Estimated by a model fitted to DFT

With estimated r2SCAN+rVV10, we obtain for BeF2(10-10)/ZrSiO4(110) a separation work of 1.66 J m-2.

With estimated r2SCAN+rVV10, we obtain for Ta(110)/SrSnO3(001) (remark: this method failed a lab check: work of separation) a separation work of 4.17 J m-2.

With estimated r2SCAN+rVV10, we obtain for In(101)/hexagonal GaN(0001)A (remark: this method failed a lab check: work of separation) a separation work of 2.37 J m-2.

With estimated r2SCAN+rVV10, we obtain for P63/mmc Mg(10-11) on R-3m Ti5Al2C3(0001) a separation work of 2.61 J m-2.

With estimated r2SCAN+rVV10, we obtain for Ir2P(110)/CuAu3(111) a separation work of 2.7 J m-2.

Calculations on NdPt2(111)/Al(111) with estimated r2SCAN+rVV10 yield a separation work of 3.36 J m-2.

With estimated r2SCAN+rVV10, we obtain for Pm-3m MgAu(111) on P42/mnm RuO2(100) a separation work of 1.94 J m-2.

Calculations on MgIn2S4(100)/SnO(001) with estimated r2SCAN+rVV10 yield a separation work of 0.28 J m-2.

Calculations on Pt2Si3(0001)/Ta2Se3(10-1) with estimated r2SCAN+rVV10 yield a separation work of 0.85 J m-2.

With estimated r2SCAN+rVV10, we obtain for TiAl(101) on top of Na2O(111) (antifluorite structure) (remark: this method failed a lab check: a work of adhesion's change between two substrates) an ideal work of separation (W_sep) of 0.5 J m-2.

With estimated r2SCAN+rVV10, we obtain for Pt3Si(10-1)/AlSb(110) (remark: this method failed a lab check: work of separation) a separation work of 2.05 J m-2.

With estimated r2SCAN+rVV10, we obtain for Cs(110)/NiAs(10-10) a separation work of 1.14 J m-2.